Machine-learning estimates, not calculations

ML-predicted HSE06 gives a nearest-neighbor pair of selenium in place of one oxygen atom and selenium at an oxygen site in alpha-quartz SiO2 (remark: shallow levels aren't counted) a thermodynamic charge transition level (+1/0) from the valence band of 2.31 eV.

surrogate HSE06 gives the C_O-Zn_Zr pair in monoclinic ZrO2 (remark: shallow levels aren't counted) a E(0/-4) − E_VBM of 3.69 eV.

ML-r2SCAN gives Ru_i in the 0 charge state in GaP (space group F-43m) (zinc-blende) a kinetic barrier to long-range diffusion of 0.94 eV.

estimated r2SCAN predicts that Hf_i in the +3 charge state in zinc-blende CdTe has an activation energy for migration of 1.31 eV.

surrogate HSE06 gives the Cd_Hf-C_i complex in monoclinic HfO2 (space group P21/c) a binding energy of the neutral pair of 5.64 eV.

surrogate HSE06 gives substitutional Br on the O sublattice paired with substitutional Na on the Ga sublattice in β-Ga2O3 (space group C2/m) a charge-neutral pair binding energy of 4.11 eV.

surrogate r2SCAN predicts that Sn migration by the interstitial mechanism in CaF2 (space group Fm-3m) (fluorite-type, charge +4) has a migration enthalpy of 2.49 eV.

estimated HSE06 gives Zr migration by the vacancy mechanism in ZnS (space group F-43m) (zinc-blende, on Zn's site, paired with a vacancy of Zn, charge 0) a rate-limiting migration barrier of 1.63 eV.

ML-estimated HSE06 predicts that an extra, interstitial hydrogen atom beside a gallium atom occupying a zirconium site in HfZrO4 (space group Pc) (an ordered alloy) (remark: shallow levels aren't counted) has an energy of the +1/0 transition below the conduction band bottom of 5 eV.

ML-predicted HSE06 predicts that a complex of interstitial Li and the C monovacancy at nearest-neighbour separation in 3C-SiC (space group F-43m) (remark: shallow levels aren't counted) has a E(+1/0) − E_VBM of 1.93 eV.

ML-predicted HSE06 predicts that the F_i defect and O occupying one Si site side by side in zinc-blende SiGe (an ordered alloy) has a binding energy of the pair in charge state +1 of 2 eV.

ML-predicted HSE06 gives a nearest-neighbor pair of an extra, interstitial nitrogen atom and a strontium atom occupying an indium site in zinc-blende InP a binding energy of the 0 complex of 0.82 eV.

ML-estimated HSE06 predicts that the Sn-on-Sc substitution adjacent to an interstitial Sc atom in cubic Sc2O3 has a charge-conserving binding energy for Sn_Sc(+1) + Sc_i(+3) → Sn_Sc–Sc_i(+4) of -0.69 eV.

surrogate HSE06 gives a Mn atom at an interstitial site beside substitutional B on the Ge sublattice in alpha-quartz GeO2 a pair binding energy (B_Ge(0) + Mn_i(+2) → B_Ge–Mn_i(+2)) of 1.73 eV.

ML-predicted HSE06 predicts that a Cl interstitial beside a Ge atom occupying a C site in C (space group Fd-3m) has a binding energy (attraction positive) for Ge_C(0) + Cl_i(0) → Ge_C–Cl_i(0) of 0.13 eV.

ML-HSE06 predicts that N replacing an O atom next to Ti in place of one Sn atom in tetragonal SnO has an energy released by the reaction N_O(-1) + Ti_Sn(0) + h⁺ → N_O–Ti_Sn(0) of 0.21 eV.

ML-estimated HSE06 gives Ni(i)(+1) in BAs (space group F-43m) (zinc-blende) a rate-limiting migration barrier of 1.25 eV.

ML-predicted HSE06 predicts that a complex of chlorine substituting for oxygen and molybdenum on the tin site in tetragonal rutile SnO2 has a binding energy (positive if they attract) (between neutral defects) of 0.27 eV.

ML-HSE06 gives Ti on the Al site next to a Mn interstitial in α-Al2O3 a complex binding energy, Ti_Al(-1) + Mn_i(-1) → Ti_Al–Mn_i(-2) of 0.55 eV.

surrogate r2SCAN gives the Mn_Ti-V_Ti pair in hcp Ti a migration barrier of 0.7 eV.

surrogate r2SCAN gives Be interstitial with charge +2 in YOF (rhombohedral) a migration barrier of 1.19 eV.

ML-r2SCAN gives the +3 state of Zn-site Re with an adjacent Zn vacancy in ZnO (space group P63mc) (wurtzite) a migration barrier of 2.14 eV.

ML-predicted HSE06 predicts that the Cd_Ga-Zn_Ga pair in wurtzite GaN has a complex binding energy for total charge 0 of 0.36 eV.

ML-estimated HSE06 gives interstitial Ge in the +1 charge state in GaAs (space group F-43m) (zinc-blende) a migration barrier of 0.69 eV.

ML-predicted HSE06 gives a complex of an interstitial Na atom and an extra H atom between lattice sites at nearest-neighbour separation in diamond-cubic Ge (space group Fd-3m) a binding energy of the pair in charge state 0 of 0.84 eV.

estimated HSE06 predicts that an interstitial C atom paired with an extra O atom between lattice sites at nearest-neighbour distance in wurtzite AlN (remark: shallow levels aren't counted) has a ε(0/-2) above the valence band maximum of 3.67 eV.

ML-predicted HSE06 predicts that substitutional Se on the Si sublattice paired with interstitial Fe in c-Si has an energy gain upon Se_Si(+1) + Fe_i(0) → Se_Si–Fe_i(+1) of 0.43 eV.

ML-estimated HSE06 gives the K_i defect in the first coordination shell of Ga on the Mo sublattice in bulk 2H-MoS2 a binding energy for Ga_Mo(-2) + K_i(+1) → Ga_Mo–K_i(-1) of 1 eV.

estimated HSE06 predicts that a Fe interstitial paired with a K interstitial in MgO (space group Fm-3m) has a reaction energy gain for Fe_i(0) + K_i(+1) + e⁻ → Fe_i–K_i(0) of 0.31 eV.

ML-HSE06 predicts that interstitial Ga atoms in charge state +3 in LiTaO3 (rhombohedral) has a migration barrier of 1.99 eV.

ML-HSE06 gives a nearest-neighbor pair of rhenium substituting for titanium and chlorine in place of one oxygen atom in anatase TiO2 (space group I41/amd) a binding energy in the neutral charge state of 0 eV.

ML-HSE06 predicts that Be on In's site next to P on As's site in CuAu-I ordered InGaAs2 (space group P-4m2) (an ordered alloy) has a binding energy (positive if they attract) (Be_In(-1) + P_As(0) → Be_In–P_As(-1)) of -0.08 eV.